{"formula": "Cs4Sb2Te9", "sg": "No. 15", "xc": "ML-r²SCAN+rVV10 shifted to the HSE06 gap", "η_max of an ideal 0.5 μm thick solar cell (direct transitions only) [%]": 28}
{"formula": "TlAg31S16", "sg": "No. 44", "xc": "ML-r²SCAN+rVV10 shifted to the HSE06 gap", "η_max of an ideal 0.5 μm thick solar cell (direct transitions only) [%]": 27}